* Sb2Te3 [R-3m], Cr on Sb's site: ML-HSE06 hybrid DFT (remark: further charges may be stable) transition level above valence band (0/-1) 0.2 eV
* CaCu₃Ga₂As₂O₁₂ [Pn3̄]: ML-r2SCAN meta-GGA hole mass 8 m_e
* olivine LiInGeO₄, (210) facet: ML-r2SCAN meta-GGA ionization potential 6.9 eV
* Zr(SiN₂)₂ [C2/c], (112̄) facet: ML-r2SCAN meta-GGA surface energy 1.9 J/m2
* HgMnCr₄Se₈ [F4̄3m]: ML-r2SCAN meta-GGA electron effective mass 0.4 m_e
* ScRh₆GeP₃ [P6̄]: ML-r2SCAN meta-GGA shear modulus 73 GPa
* (Ac,Ge)O_x-inserted amorphous SiO₂/HfO₂ (inserted cations: 75% Ac, 25% Ge): ML-r2SCAN meta-GGA (remark: a learned potential made the glass; this method failed a lab check; the HfO2 is largely crystalline) threshold shift -0.53 V
* Ga₄SiSb₂Se [I4̄2m]: ML-HSE06 hybrid DFT predicted band gap 1.0 eV
* InₓGa₁₋ₓAs (x = 0.4375)/InAs₁₋ₓSbₓ (x = 0.625) interface on a (110) InP substrate: ML-HSE06 + SOC (remark: this method failed a lab check) hole barrier from the first layer into the second -0.9 eV
* BaTiₓGe₁₋ₓO₃ (x = 0.5)/LaScO₃ interface on a (001) SrTiO₃ substrate: an ML model of a dielectric-dependent hybrid + SOC (remark: this method failed a lab check) hole barrier from the first layer into the second -0.1 eV
* kesterite ZnAg₂SiS₄: ML-HSE06 with spin-orbit coupling predicted band gap 2.8 eV
* Y₇Ge₃N₂ [Cmmm], (131) facet: ML-r2SCAN meta-GGA work function 3.0 eV